Estimated by a model fitted to DFT

silicon, first-neighbour pair formed by Mg occupying one Si site and one As atom in place of a host Si atom
functional: ML-estimated HSE06
binding energy for all-neutral constituents: 1.91 eV

polar orthorhombic HfO2, Lu_Hf-S_O complex
functional: ML-HSE06
binding energy when E_F lies at mid-gap: 0.08 eV

HfZrO4 (Pc), nearest-neighbor pair of a zirconium vacancy and a hafnium vacancy, an ordered alloy
functional: ML-HSE06
binding energy of the pair in charge state -2: 1.39 eV

gallium nitride (GaN), vanadium interstitial defect neighboring a Mn substitutional on Ga
functional: estimated hybrid DFT (HSE06)
complex binding energy (energy released on pairing) for n-type limit, EF = Ec: 1.12 eV